Estimates, from a fitted model

# ML-estimated average volume per atom [Å³]; ML-estimated bulk modulus B [GPa]; ML-estimated thermal conductivity [W/(m K)]; ML-estimated Young's modulus E [GPa]
BaH6C2CoNO5: 10.42 34.5 1.5 43.4
Sr17Yb16Zn8Pt4O57: 13.32 135 2.3 152
B10Fe19Ho3: 10.68 195 13 268
Hg3P2F12: 16.07 19.3 0.9 19.2
Sr4GaCN4.6O0.4: 16.68 73 1.8 78
SmZn11: 15.99 85 31 140
CsVAsO5: 16.75 41.5 1.7 66
Er2CuO4: 12.11 148 6.2 182
TaNi2Sb: 14.57 169 13 139
NaTa2F12: 14.49 18.2 1.3 28.2
LiMnBAs2C11 (P61): 14.51 48.9 9 59
KIn4Si2O12: 13.03 125 3.6 142
K2Be2O3: 14.45 52 2.8 63
KAlH2OF4: 11.46 32.2 1.8 56
Nd3HfN: 24.8 72 12 102
RbAsIF3: 24.4 12.2 0.68 16.0
cobalt(III) bromide (CoBr3): 26.4 14.9 1.3 23.3
Cs3F3H8O3W: 15.27 15.7 0.78 19.0
Rb3YP2O8: 16.02 52 1.5 70
CsTaS3: 27.7 24.0 0.8 32.4
Tl2CeAg3S4 (Pnma): 23.5 41.2 0.39 45.3
Cs2PbSe2O6: 20.3 27.1 0.69 34.6
HC5SBrO3Cl: 15.43 10.5 1.8 15.0
GeRbSe4Tb: 29.5 23.0 0.9 32.7